Calculated results with some random noise added

We ran approximate HSE06 on oxygen in an interstitial position neighboring oxygen in an interstitial position (O(i)–O(i)) in 4H-SiC and found that its complex binding energy (positive means attraction) for O(i)^2- + O(i)^0 → (O(i)–O(i))^2- is 1.54 eV. We ran approximate HSE06 on a vacancy of O next to a vacancy of O in MgO [Fm-3m] and found that its complex binding energy (positive means attraction) for Fermi level in the middle of the gap is -0.27 eV. We ran approximate HSE06 on titanium on the hafnium site neighboring yttrium on the zirconium site (Ti(Hf)–Y(Zr)) in monoclinic ordered Hf0.5Zr0.5O2 [Pc] (chemically ordered alloy) and found that its complex binding energy (positive means attraction) for Ti(Hf)^2- + Y(Zr)^- → (Ti(Hf)–Y(Zr))^3- is -0.29 eV. We ran approximate HSE06 on carbon on the nitrogen site neighboring titanium on the silicon site (C(N)–Ti(Si)) in beta-Si3N4 and found that its complex binding energy (positive means attraction) for C(N)^- + Ti(Si)^- → (C(N)–Ti(Si))^2- is -1.51 eV. When Hf on Al's site next to a vacancy of Al in theta-Al2O3 [C2/m] is calculated with approximate HSE06, the complex binding energy (positive means attraction) for neutral defects is 4.88 eV. We ran approximate HSE06 on carbon on the oxygen site neighboring niobium on the hafnium site (C(O)–Nb(Hf)) in monoclinic HfO2 and found that its complex binding energy (positive means attraction) for neutral defects is 1.89 eV. We ran approximate HSE06 on F on O's site next to Ti on Ga's site in β-Ga2O3 [C2/m] and found that its complex binding energy (positive means attraction) for neutral defects is 0.24 eV. When sulfur on the nitrogen site neighboring a nitrogen self-interstitial (S(N)–N(i)) in wurtzite GaN is calculated with approximate HSE06, the complex binding energy (positive means attraction) for S(N)^+ + N(i)^- → (S(N)–N(i))^0 is 0.59 eV. When Cl on S's site next to a vacancy of W in 2H-WS2 [P63/mmc] is calculated with approximate HSE06, the complex binding energy (positive means attraction) for Cl(S)^0 + V(W)^2- → (Cl(S)–V(W))^2- is 2.22 eV. We ran approximate HSE06 on oxygen on the nitrogen site neighboring a boron-site vacancy (O(N)–V(B)) in cubic BN [F-43m] and found that its complex binding energy (positive means attraction) for neutral defects is 5.98 eV. When chlorine on the oxygen site neighboring hydrogen in an interstitial position (Cl(O)–H(i)) in cuprite Cu2O is calculated with approximate HSE06 (remark: the host may rearrange around Cl_O(-1); the host may rearrange around H_i(-1)), the complex binding energy (positive means attraction) for Fermi level at the conduction band minimum is 0.56 eV. We ran approximate HSE06 on a vacancy of Zn next to interstitial H in InGaZnO4 [P2/m] (an ordered alloy) (remark: the host may rearrange around v_Zn–H_i(+2); a lower state of v_Zn–H_i(+2) may be missing; the host may rearrange around v_Zn(+1); a lower state of v_Zn(+1) may be missing) and found that its complex binding energy (positive means attraction) for Fermi level at the valence band maximum is 0.88 eV.